Machine-learning estimates, not calculations

## NiGe(111) (MnP structure) with a Nb(110) overlayer
ML-estimated r2SCAN+rVV10 results
remark: this method has passed no lab check, and failed one on pairs that react
ideal work of separation: 3.75 J m-2

## Tb(10-10) (P63/mmc)/Ni2In3(10-10) (P-3m1) junction
ML-estimated r2SCAN+rVV10 results
ideal work of separation: 3.02 J m-2

## LaRh2(100) (Fd-3m)/MgSc2S4(100) (Fd-3m) junction
ML-estimated r2SCAN+rVV10 results
remark: this method failed a lab check: work of separation
ideal work of separation: 1.97 J m-2

## Ga2AsP(100) (P-4m2) [zincblende (110)]/K2Te(110) (Fm-3m) junction
ML-estimated r2SCAN+rVV10 results
ideal work of separation: 0.61 J m-2

## P-62m TaN(10-11) on P-421c Pd4S(001)
ML-estimated r2SCAN+rVV10 results
ideal work of separation: 3.34 J m-2

## Tl(0001) on NiSi2(111) (fluorite structure)
ML-estimated r2SCAN+rVV10 results
remark: this method has passed no lab check, and failed one on pairs that react
ideal work of separation: 1.23 J m-2

## FePt(101) (P4/mmm)/HoNiSb(110) (F-43m) junction
ML-estimated r2SCAN+rVV10 results
remark: this method failed a lab check: work of separation
ideal work of separation: 2.68 J m-2

## Ta-ended TaN(0001) (ε-TaN structure) with a Sc(0001) overlayer
ML-estimated r2SCAN+rVV10 results
remark: this method has passed no lab check, and failed one on pairs that react
ideal work of separation: 4.28 J m-2

## Pm-3m Ni3Ge(110) on I4/mmm In(001)
ML-estimated r2SCAN+rVV10 results
ideal work of separation: 3.09 J m-2

## MoO2(100) (P42/mnm)/KErS2(10-14) (R-3m) junction
ML-estimated r2SCAN+rVV10 results
remark: this method failed a lab check: work of separation
ideal work of separation: 0.58 J m-2

## MoC(10-10) (P-6m2)/Y3Ge5(010) (Fdd2) junction
ML-estimated r2SCAN+rVV10 results
ideal work of separation: 2.72 J m-2

## YCu5(0001) (P6/mmm)/Ba2ZnN2(001) (I4/mmm) junction
ML-estimated r2SCAN+rVV10 results
remark: this method failed a lab check: work of separation
ideal work of separation: 1.47 J m-2

## BaAg2(011) (Imma)/Hf3Al3C5(0001) (P63/mmc) junction
ML-estimated r2SCAN+rVV10 results
ideal work of separation: 1.78 J m-2

## Im-3m Nb(110) on Pa-3 RuTe2(110)
ML-estimated r2SCAN+rVV10 results
remark: this method failed a lab check: work of separation
ideal work of separation: 3.05 J m-2

## Li(110) (Im-3m)/CoSn2(110) (I4/mcm) junction
ML-estimated r2SCAN+rVV10 results
ideal work of separation: 1.82 J m-2

## Cu(111) (Fm-3m)/MnAs(10-10) (P63/mmc) junction
ML-estimated r2SCAN+rVV10 results
ideal work of separation: 1.98 J m-2